Mg30 Ni1 O32 Y1 [P4/mmm] by ML-r²SCAN+U -> vibrational free energy at 50 K 72.8 meV atom⁻¹
ZrB2 [P6/mmm] by ML-r2SCAN -> vibrational free energy at 50 K 90.2 meV atom⁻¹
Ni1 O6 Ta2 [P321] by ML-r²SCAN+U -> vibrational free energy at 50 K 69.8 meV atom⁻¹
Bi1 Ca2 Fe1 Nb2 O10 [P-1] by ML-r²SCAN+U -> vibrational free energy at 50 K 61.5 meV atom⁻¹
Au1 O2 Sc1 [Immm] by ML-r2SCAN -> vibrational free energy at 50 K 57.1 meV atom⁻¹
Cu2 Sc1 [P63/mmc] by ML-r2SCAN -> vibrational free energy at 50 K 29.1 meV atom⁻¹
O6 Pt1 Te1 Zn1 [P312] by ML-r2SCAN -> vibrational free energy at 50 K 73.3 meV atom⁻¹
AlRe3O12 [R3c] by ML-r2SCAN -> vibrational free energy at 50 K 78.4 meV atom⁻¹
Rb1 Te1 [I4/mcm] by ML-r²SCAN+rVV10 -> vibrational free energy at 50 K 11.0 meV atom⁻¹
MgCdS2 [I-42d] by ML-r2SCAN -> vibrational free energy at 50 K 38.8 meV atom⁻¹
Cs1 S3 Se3 [P1] by ML-r²SCAN+rVV10 -> vibrational free energy at 50 K 28.0 meV atom⁻¹
In3MoO6 [R3] by ML-r²SCAN+U -> vibrational free energy at 50 K 61.2 meV atom⁻¹
Cu2HgSnSe2S2 [P-1] by ML-r2SCAN -> vibrational free energy at 50 K 26.5 meV atom⁻¹
Ca2MnHfO6 [P21/m] by ML-r²SCAN+U -> vibrational free energy at 50 K 64.0 meV atom⁻¹
Ca1 F4 Ge1 [I4/mcm] by ML-r2SCAN -> vibrational free energy at 50 K 43.6 meV atom⁻¹
O1 S1 Sn1 [P213] by ML-r2SCAN -> vibrational free energy at 50 K 50.7 meV atom⁻¹